Compound  Space group  Case  Functional  Remark  Result
amorphous Ge29Si6Te65  -  -  ML-r2SCAN+D3  a learned potential made the glass  energy of formation 0.05 eV/atom
Pb in contact with AlGaN₂(101̄0)  -  -  ML-r2SCAN meta-GGA  -  interface energy per unit area 1.73 J m⁻²
ZrO₂(101) (P4₂/nmc) on AlAs(111)A (F4̄3m)  -  -  ML-r2SCAN+rVV10 with HSE06 band edges  -  valence band offset ΔEv (positive if lower in AlAs) -3.69 eV
glassy Te-As-Sb (26 at.% As and 23 at.% Sb, balance Te)  -  -  ML-r2SCAN+rVV10  a learned potential made the glass  density 5.66 g/cm^3
Li₂S (lithium sulphide)  R3  -  ML-r2SCAN+rVV10  -  hole mass 1.47 m_0
LiZn₂InSe₄  I4̄2m  -  ML-HSE06 hybrid DFT  -  enthalpy of formation -0.94 eV/atom
K3FeF8  P1  -  ML-r2SCAN+U  -  electron effective mass 18.7 m_0
Sc₂Tl₆Te₉O₃  Pmn2₁  migration of the Sc interstitial, ion charge: 3, path: the easiest  ML-r2SCAN+rVV10 on a learned potential's paths  -  migration energy ΔEm 1.38 eV
CuMg2GaS4  I-4  -  ML-r2SCAN+rVV10  -  static dielectric constant κ 7.5
glassy SiB₃.₈₈₉C₃.₄₄₄N₂.₇₇₈ (density 2.803 g/cm³)  -  -  ML-r2SCAN+rVV10  a learned potential made the glass  elastic modulus 339 GPa
film of InTe(100) (Fm3̄m) on Ba₂ZnSb₂(010) (Ibam)  -  -  ML-r2SCAN+rVV10 with HSE06 band edges  this method failed a lab check  n-type SBH 0.49 eV
Tl(0001) on Ga2O3(100) (β-gallia structure)  -  -  ML-r2SCAN+rVV10 with HSE06 band edges  -  n-type SBH 0.19 eV
glassy (Hf₀.₇₆Ge₀.₁₇Sn₀.₀₇)O₂  -  -  ML-r2SCAN+rVV10  a learned potential made the glass  elastic modulus 134 GPa
Sr₇GeN₆  Pbcn  (101) surface plane, from the bulk band edges  ML-r2SCAN meta-GGA  -  E_vac − E_VBM 2.23 eV
La in Ir at 550 K  -  -  ML-r2SCAN meta-GGA  -  segregation free energy at grain boundaries (ΔF_seg) -2.20 eV
Co₂FeAl(100) (Fm3̄m)/Ba₂ZrS₄(001) (I4/mmm)  -  -  ML-r2SCAN+rVV10  this method failed a lab check  work of separation (WoS) 1.45 J m⁻²
PdTi₉O₂₀  Pbca  -  ML-r2SCAN meta-GGA  -  hole mass 4.2 m_0
SrNa₂V₄O₁₂  P4/nbm  temp. 300 K  ML-r2SCAN meta-GGA  -  isotopically pure lattice thermal conductivity 1.64 W m⁻¹ K⁻¹
Ca₃Y₉Hf₈Sn₃Ge₉  C2/m  -  ML-r2SCAN meta-GGA  -  estimated VBM–CBM gap 0.00 eV
glassy Al₂₀.₉Si₁₅.₈Y₂.₈O₄₇.₂N₁₃.₃  -  -  ML-r2SCAN meta-GGA  a learned potential made the glass  estimated electronic gap counting tail states 3.56 eV
Pt alloyed with Y (T = 450 K)  -  -  ML-r2SCAN meta-GGA  -  segregation free energy at grain boundaries (ΔF_seg) -0.76 eV
ZnUO₄ (zinc monouranate)  P2/c  O diffusion via vacancies, ion charge: -2, path: the easiest  ML-r2SCAN on a learned potential's paths  -  migration energy ΔEm 0.60 eV
Sr₃Al₂N₄  Pnna  -  ML-r2SCAN meta-GGA  -  hole mass 2.75 m_0
Rb₃Pb₃NbO₇  R3  -  ML-HSE06 hybrid DFT  -  estimated VBM–CBM gap 3.45 eV
LiAlO₂ (lithium metaaluminate)  I4̄2d  -  ML-r2SCAN meta-GGA  -  average lattice thermal conductivity κL at room temperature without isotope scattering (Boltzmann transport equation, r2SCAN) 28.8 W m⁻¹ K⁻¹
Au in contact with Cd₂SeTe(110)  -  -  ML-r2SCAN meta-GGA  -  interface energy per unit area 0.62 J m⁻²
glassy (Ti₀.₆₈Ge₀.₂₇Si₀.₀₅)O₂  -  -  ML-r2SCAN+rVV10  a learned potential made the glass  formation energy E_f -2.84 eV/atom
SrS(100) (Fm3̄m) on NbFeSb(110) (F4̄3m)  -  -  ML-r2SCAN+rVV10 with HSE06 band edges  -  valence band offset ΔEv (positive if lower in NbFeSb) -2.23 eV
NaMnVO₄  Pnma  (001) surface plane  ML-r2SCAN+U+rVV10  -  surface energy 0.86 J m⁻²
La₄RhAg  F4̄3m  (211) surface plane  ML-r2SCAN meta-GGA  -  surface energy 0.91 J m⁻²
Fe₁₂Sb₂O₂₁  P2/c  (010) surface plane  ML-r2SCAN+U+rVV10  -  surface energy 0.88 J m⁻²
In₀.₁₈₇₅Al₀.₃₇₅Ga₀.₄₃₇₅P/In₀.₁₂₅Al₀.₁₂₅Ga₀.₇₅As₀.₈₁₂₅Sb₀.₁₈₇₅ interface (substrate: GaAs₀.₀₆₂₅P₀.₉₃₇₅(001))  -  -  ML-HSE06+SOC  this method failed a lab check  valence band offset ΔEv (positive if lower in In₀.₁₂₅Al₀.₁₂₅Ga₀.₇₅As₀.₈₁₂₅Sb₀.₁₈₇₅) -1.13 eV